Every entry in this file is a machine-learned estimate of what the listed functional would return, not a calculated or measured result. Some random noise has been added.

The table lists the estimated r2SCAN segregation energy (dopant energy at the best interface site minus that inside the semiconductor) for the NiSi2/Si(110) interface with interstitial Au (remark: an idealized interface) as -1.4 eV.
Result for a single N interstitial placed at the LaSn3 (relaxed from COD 5910073)-on-Si(110) interface (remark: an idealized interface), estimated r2SCAN level, energy of segregation (dopant at the optimal interface site minus dopant in the semiconductor): about -3.5 eV.
For the segregation energy (negative when the best interface site is more stable than a site inside the semiconductor) for the amorphous Ho2Si2O7/Si(001) interface with substitutional B on the Si site (remark: an idealized interface; a learned potential made the glass), the estimated r2SCAN value is -0.46 eV.
Property: segregation energy (energy change on moving the dopant from inside the semiconductor to its most stable interface site); system: the TiSi/Ge(110) heterointerface hosting an extra Zn atom between lattice sites (remark: an idealized interface); estimated r2SCAN value: -2.3 eV.
In estimated r2SCAN, the best-site segregation energy (interface minus semiconductor interior) associated with an interstitial Hf atom placed at the V3Ge-on-SiGe(110) interface (remark: an idealized interface) is -2.95 eV.
In the estimated r2SCAN description of interstitial Na at the Ge(001) face beneath a layer of LaIr2 (remark: an idealized interface), the dopant segregation energy (positive if the dopant prefers the semiconductor interior to every interface site) is about -1.9 eV.
Method: estimated r2SCAN; property: segregation energy per dopant atom; structure: a substitutional B atom at the HfSi/Ge(110) interface (remark: an idealized interface); value: -0.8 eV.
Note that the estimated r2SCAN dopant segregation energy for CoSi on Ge(001) with Si substituting for Ge at the interface (remark: an idealized interface) is -0.5 eV.
Estimated r2SCAN segregation energy per atom (most stable interface position minus a position inside the semiconductor) for Be on a host lattice site at the interface of Re on SiGe(001) (remark: an idealized interface): -1.52 eV.
Estimated r2SCAN | the ZrSi2/Ge(110) heterointerface hosting a single B atom replacing Ge (remark: an idealized interface) | energy of segregation (dopant at the optimal interface site minus dopant in the semiconductor) | -0.3 eV
Here the interfacial dopant segregation energy for interstitial Zr placed at the Pd2Si-on-SiGe(110) interface (remark: an idealized interface) is given by estimated r2SCAN as -2.5 eV.
For Bi occupying one Ge site located at the Ge(111)/Y boundary (remark: an idealized interface), estimated r2SCAN gives the segregation energy (minimum dopant energy over interface sites minus its energy within the semiconductor) as -1.2 eV.
Result for one Au atom in an interstitial position at the plane of contact between W2B (relaxed from COD 1511333) and Ge(110) (remark: an idealized interface), estimated r2SCAN level, segregation energy: -2.8 eV.
In the case of Te on the Si sublattice where Hf3Si2 (U3Si2 type) meets Si(001) (remark: an idealized interface), the bulk-to-interface segregation energy from estimated r2SCAN is -2.0 eV.
At the estimated r2SCAN level, the segregation energy per atom (most stable interface position minus a position inside the semiconductor) for the Bi-on-Si substitution where TiCu (relaxed from COD 1524654) meets Si(001) (remark: an idealized interface) is -0.4 eV.
Using estimated r2SCAN, we find that the dopant segregation energy (best interface site relative to the semiconductor interior, negative if the interface is preferred) for a single Sb atom replacing Ge at the interface of Ge(111) with an overlayer of Bi (remark: an idealized interface) is -0.8 eV.
Applied to the HfGe/Si(001) heterointerface hosting Nb at an interstitial site (remark: an idealized interface), estimated r2SCAN gives the dopant segregation energy as about -3.0 eV.
For the Hf2Si/Ge(001) heterointerface hosting substitutional Si (remark: an idealized interface), estimated r2SCAN gives the best-site segregation energy (interface minus semiconductor interior) as -0.1 eV.
